Surrogate-model predictions

Task: estimate the ML-predicted r2SCAN+rVV10 result for a film of Rh (001) on HfN (110) (rock salt structure) (remark: this method has passed no lab check, and failed one on pairs that react).
Answer: work of separation 5.04 J m-2

Task: estimate the ML-predicted r2SCAN+rVV10 result for Fm-3m TiN (100) on a Pnma SrZrO$_3$ (010) substrate (remark: this method failed a lab check: work of separation).
Answer: work of separation 2.19 J m-2

Task: estimate the ML-predicted r2SCAN+rVV10 result for P6$_3$/mmc NiSb (10-10) on a Pmmn Cu$_3$Ge (100) substrate.
Answer: work of separation 1.45 J m-2

Task: estimate the ML-predicted r2SCAN+rVV10 result for C2/m NiPS$_3$ (001) on a P-3m1 Mg$_3$Nb$_6$O$_{11}$ (0001) substrate.
Answer: work of separation 1.1 J m-2

Q: What does ML-predicted r2SCAN+rVV10 give for Cmcm TiSi2(010) on C2/m BaBiO3(010) (remark: this method failed a lab check: work of separation)?
A: The work of separation is 3.52 J m-2.

Q: What does ML-predicted r2SCAN+rVV10 give for a film of Nb (110) on Na$_2$O (111) (antifluorite structure) (remark: this method failed a lab check: a work of adhesion's change between two substrates)?
A: The work of separation is 0.41 J m-2.

Q: What does ML-predicted r2SCAN+rVV10 give for Cmcm CaAg(010) on Pm-3m MgAu(110)?
A: The work of separation is 1.53 J m-2.

Task: estimate the ML-predicted r2SCAN+rVV10 result for Fm-3m TbTe(100) on Ia-3 Mg3P2(100) (remark: this method failed a lab check: work of separation).
Answer: work of separation 0.78 J m-2

Task: estimate the ML-predicted r2SCAN+rVV10 result for I4$_1$/amd YSi$_2$ (001) on a Pnma CoB (110) substrate.
Answer: work of separation 3.64 J m-2

Q: What does ML-predicted r2SCAN+rVV10 give for P6$_3$/mmc VP (10-10) on a P-3m1 Ta$_2$C (0001) substrate?
A: The work of separation is 4.03 J m-2.

Task: estimate the ML-predicted r2SCAN+rVV10 result for Fm-3m ScB$_{12}$ (110) on a Pm-3m VTc (110) substrate.
Answer: work of separation 5.46 J m-2

Task: estimate the ML-predicted r2SCAN+rVV10 result for Pnma PdSi(011) on Fm-3m Au(100).
Answer: work of separation 2.47 J m-2

Task: estimate the ML-predicted r2SCAN+rVV10 result for a film of Al (111) on C-ended W$_2$C (110) (ζ-Fe2N structure) (remark: this method has passed no lab check, and failed one on pairs that react).
Answer: work of separation 2.7 J m-2

Q: What does ML-predicted r2SCAN+rVV10 give for I4/m Hf$_5$Te$_4$ (100) on a R-3m Sb (0001) substrate?
A: The work of separation is 0.39 J m-2.

Q: What does ML-predicted r2SCAN+rVV10 give for P6$_3$/mcm Hf$_5$Ge$_3$ (0001) on a Fm-3m PrH$_2$ (111) substrate?
A: The work of separation is 1.97 J m-2.

Task: estimate the ML-predicted r2SCAN+rVV10 result for P6$_3$/mmc BaAgSb (10-10) on a R-3c GaF$_3$ (01-12) substrate.
Answer: work of separation 0.71 J m-2